Approximate values from a learned model for possibly hypothetical materials:

Formula & Symmetry & Functional & Remark & Result \\
\hline
amorphous SiO2/HfO2 with an oxide layer of Ra & - & ML-r2SCAN meta-GGA & a learned potential made the glass; this method failed a lab check; the HfO2 is largely crystalline & change in threshold voltage -1.120 V \\
TlFeTi2S6(100) & Pmc2_1 & ML-r2SCAN meta-GGA & - & ionization potential (IP) 5.48 eV \\
Ti6MnBe3V3Cr3 & R3m & ML-r2SCAN meta-GGA & - & estimated E_gap 0.00 eV \\
interface of CdSe with HgCdSe (Hg content 50%), coherently strained to (001)-oriented GaSb & - & ML-HSE06+SOC & this method failed a lab check & valence band offset ΔEv (positive if lower in Hg0.5Cd0.5Se) -0.27 eV \\
Ni host with P solute at T = 500 K & - & ML-r2SCAN meta-GGA & - & intergranular segregation free energy -1.06 eV \\
Sc7SnO4N4 & P4/mmm & ML-r2SCAN, quasi-harmonic to first order & - & average linear CTE at room temperature (r2SCAN) 9.1 ppm/K \\
YGa6 on a GaN (10-10) substrate & - & ML-r2SCAN with HSE06 band edges & this method failed a lab check & n-SBH 0.85 eV \\
amorphous Si0.65Ta0.27Nb0.08Ox & - & ML-HSE06 hybrid DFT & a learned potential made the glass & estimated band gap including tail states 5.07 eV \\